Output of a DFT surrogate.

Crystal; Theory; Remark; Rigid work of separation [J/m2]
Al₂O₃ covered by crystalline Ta₃TiN₄, interfacial oxygen 7 nm⁻²; ML-r²SCAN; a learned potential made the glass; 3.86
Al₂O₃ covered by crystalline Nb₃Ti, interfacial oxygen 2 nm⁻²; ML-r²SCAN; a learned potential made the glass; 2.75
HfO₂ covered by crystalline TlRu; ML-r²SCAN; a learned potential made the glass; 0.66
HfSiO₄ covered by Ba₃Ni; ML-r²SCAN; a learned potential made the glass; 2.36
crystalline V3WN4 on amorphous HfO2; ML-r²SCAN; a learned potential made the glass; 2.00
SiO₂ covered by crystalline Nb₃Ru; ML-r²SCAN; a learned potential made the glass; 2.17
Sb3La on amorphous SiO2; ML-r²SCAN; a learned potential made the glass; 0.62
HfO₂ covered by Ta₃Lu; ML-r²SCAN; a learned potential made the glass; 3.58
Al₂O₃ covered by largely disordered Y₃Pt; ML-r²SCAN; a learned potential made the glass; 4.13
SiO₂ covered by Cu₃Lu; ML-r²SCAN; a learned potential made the glass; 1.67
Sb3Cd on amorphous HfO2; ML-r²SCAN; a learned potential made the glass; 0.46
ZrO₂ covered by crystalline Zr₃Ti; ML-r²SCAN; a learned potential made the glass; 4.51
Al₂O₃ covered by Ca₃Ta; ML-r²SCAN; a learned potential made the glass; 2.85
HfSiO₄ covered by Mo₃Ta; ML-r²SCAN; a learned potential made the glass; 1.87
Al₂O₃ covered by crystalline Au₃Ni; ML-r²SCAN; a learned potential made the glass; 0.72
largely disordered AlZn on amorphous Al2O3; ML-r²SCAN; a learned potential made the glass; 1.70
ZrO₂ covered by crystalline Os₃TaN₄; ML-r²SCAN; a learned potential made the glass; 1.80
HfO₂ covered by AgW; ML-r²SCAN; a learned potential made the glass; 0.85
HfSiO₄ covered by Al₃Re; ML-r²SCAN; a learned potential made the glass; 1.31
ZrO₂ covered by largely disordered CaMo; ML-r²SCAN; a learned potential made the glass; 3.84
HfSiO₄ covered by crystalline V₃HfN₄, interfacial oxygen 4.5 nm⁻²; ML-r²SCAN; a learned potential made the glass; 2.49
HfO₂ covered by CrIr, interfacial oxygen 7 nm⁻²; ML-r²SCAN; a learned potential made the glass; 2.67
HfO₂ covered by Nb₃Au, interfacial oxygen 2 nm⁻²; ML-r²SCAN; a learned potential made the glass; 3.01
ZrO₂ covered by RuTa; ML-r²SCAN; a learned potential made the glass; 3.29